Note: every value here is a machine-learned estimate of the named method's result; none was calculated or measured. Some random noise has been added.

ML-r2SCAN predicts the interfacial segregation energy for a substitutional Al atom at the plane of contact between TiPt<sub>3</sub> and Si (001) (remark: an idealized interface) to be -1.3 eV.
Next is a-Nb<sub>0.9</sub>Ti<sub>0.1</sub>O<sub>2.45</sub> on SiGe (001) with Al at an interstitial site at the interface (remark: an idealized interface; a learned potential made the glass), where ML-r2SCAN puts the segregation energy (negative when the best interface site is more stable than a site inside the semiconductor) at about -5.4 eV.
Modelling one Ta atom in an interstitial position where Y (hcp) meets Ge (001) (remark: an idealized interface) with ML-r2SCAN, one finds that the segregation energy (dopant energy at the best interface site minus that inside the semiconductor) is -3.2 eV.
Turning to the Cr interstitial at the VSi<sub>2</sub>/Ge (111) interface (remark: an idealized interface), the ML-r2SCAN dopant segregation energy (best interface site relative to the semiconductor interior, negative if the interface is preferred) amounts to -3.25 eV.
Based on ML-r2SCAN, the segregation energy (dopant energy at the best interface site minus that inside the semiconductor) for the Ca/Si (001) interface with one vanadium atom in an interstitial position (remark: an idealized interface) is estimated at about -1.4 eV.
We report the ML-r2SCAN bulk-to-interface transfer energy (dopant energy at the best interface site minus that in the semiconductor) for the TiAl<sub>2</sub>/Si (001) interface with the Bi_Si substitutional defect (remark: an idealized interface) as 0.1 eV.
Next is the Ag interstitial at the interface of Si (110) with an overlayer of Pt (fcc) (remark: an idealized interface), where ML-r2SCAN puts the interface segregation energy (referenced to the dopant inside the semiconductor, negative if the best interface site attracts it) at about -2.61 eV.
For substitutional As on the Ge site at the buried interface of YC<sub>2</sub>-covered Ge (111) (remark: an idealized interface), the minimum segregation energy (interface minus semiconductor interior, at the most favourable site) at the ML-r2SCAN level of theory is -1.37 eV.
When C on the Ge sublattice at the buried interface of Zr<sub>5</sub>Ge<sub>3</sub> (Mn5Si3 type)-covered Ge (110) (remark: an idealized interface) is treated with ML-r2SCAN, the segregation energy (minimum dopant energy over interface sites minus its energy within the semiconductor) is -1.64 eV.
For a system consisting of B on a host lattice site at the Pt/SiGe (001) interface (remark: an idealized interface), the ML-r2SCAN bulk-to-interface segregation energy is about 0.05 eV.
When S at an interstitial site at the plane of contact between La<sub>4</sub>Rh<sub>3</sub> and Si (111) (remark: an idealized interface) is treated with ML-r2SCAN, the segregation energy (minimum dopant energy over interface sites minus its energy within the semiconductor) is about -2.1 eV.
Next is one In atom in place of a host Si atom at the Si (111) face beneath a layer of Zr (remark: an idealized interface), where ML-r2SCAN puts the interfacial segregation energy at about -1.27 eV.
For a system consisting of MoSi<sub>2</sub> on Ge (001) with an interstitial Zn atom at the interface (remark: an idealized interface), the ML-r2SCAN segregation energy is about -2.4 eV.
For reference, the ML-r2SCAN interface segregation energy for substitutional Te sitting between the IrSn<sub>2</sub> film and the Si (110) surface (remark: an idealized interface) is -1.3 eV.
Based on ML-r2SCAN, the interface segregation energy for the Ni interstitial at an interface site in the TaSn<sub>2</sub>/Si (001) stack (remark: an idealized interface) is estimated at about -1.5 eV.
